However they are worded, all statements below give machine-learned estimates of the named method's results, not calculations or measurements. Some random noise has been added.

We report the ML-predicted HSE06 neutral binding energy (referenced to the two isolated neutral defects, positive if pairing is favoured) for a single Ni adatom with the Pt_Mo substitutional defect as its nearest neighbour in monolayer MoS2 as 2.5 eV.
The work of separation after relaxation for the Pd(001)/VB(101) (CrB structure) stack with Mg impurities at 1.0e15 cm⁻² between the layers (remark: not checked against measurements), according to ML-predicted r2SCAN, is 2.3 J/m².
Evaluating the defect binding energy (pair and separate parts all uncharged, positive means bound) for Ge (Fd-3m) with Pd on the Ge sublattice sitting right next to an extra Zr atom between lattice sites with ML-predicted HSE06 gives about 2.4 eV.
Evaluating the relaxed work of adhesion for the Cd(0001)-on-Al-ended aluminium diboride-type AlB2(0001) interface carrying F impurities at 3.7e14 cm⁻² (remark: this method has passed no lab check, and failed one on pairs that react) with ML-predicted r2SCAN+rVV10 gives about 0.64 J/m².
Our ML-predicted r2SCAN estimate of the solute segregation energy (energy with the dopant at its preferred interface site less that with it in the semiconductor) for an interface between HfIr3 and Si(001) containing the Ge-on-Si substitution (remark: an idealized interface) is -0.1 eV.
The ML-predicted r2SCAN relaxed work of separation (cost per unit area of detaching the film, with the impurity on the more favourable face) for X1 oxyorthosilicate-type La2SiO5(100) coated with Co(0001), with 1.4e15 H atoms per square centimetre at the boundary (remark: not checked against measurements) is 0.33 J/m2.
ML-predicted r2SCAN relaxed work of adhesion for an interface holding 0.80 ML of S between Sn(100) and TaN(001) (rock salt structure) (remark: not checked against measurements): 0.4 J/m2.
In the ML-predicted HSE06 description of the nearest-neighbour configuration of Ga on a host lattice site and one Cu atom in an interstitial position in germanium, the binding energy (separated minus paired, all defects neutral) is 1.1 eV.
For a monovacancy with three B and one S substituted in its first shell in silicon, ML-predicted HSE06 gives the total binding energy (neutral cluster relative to all its separate neutral parts, positive if bound) as 4.9 eV.
Modelling Ga at a site normally held by Si at the TaIr3/Si(110) interface (remark: an idealized interface) with ML-predicted r2SCAN, one finds that the best-site segregation energy is -1.0 eV.
Next is the Al-on-Ge substitution located at the Ge(110)/CoSi2 (fluorite type) boundary (remark: an idealized interface), where ML-predicted r2SCAN puts the segregation energy at -1.39 eV.
Going by ML-predicted HSE06, the neutral complex binding energy for a pair of adjacent defects in monolayer MoS2 comprising an added Cl atom on top of the layer and an added Zr atom on top of the layer should be about 4.38 eV.
As for the Ni(001)/baddeleyite-type ZrO2(-111) interface with Si at a coverage of 0.38 ML (remark: this method failed a lab check: a work of adhesion's change between two substrates), the work of separation with ML-predicted r2SCAN+rVV10 comes out at 1.53 J/m2.
Based on ML-predicted HSE06, the binding energy for Nb occupying one Hf site directly beside a vacancy on the O sublattice in polar orthorhombic HfO2 (remark: all defects neutral) is estimated at -0.2 eV.
Going by ML-predicted HSE06, the binding energy (separated minus paired, all defects neutral) for H on the Si sublattice and an extra Co atom between lattice sites side by side in SiGe (F-43m) should be 2.9 eV.
[ML-predicted r2SCAN] The segregation energy (minimum dopant energy over interface sites minus its energy within the semiconductor) for one Ru atom in an interstitial position placed at the Ta2Ni-on-Ge(001) interface (remark: an idealized interface) is -3.45 eV.
ML-predicted HSE06 puts the neutral complex binding energy for a pair of adjacent defects in BAs comprising Cu at an interstitial site and the Mo interstitial at 0.7 eV.
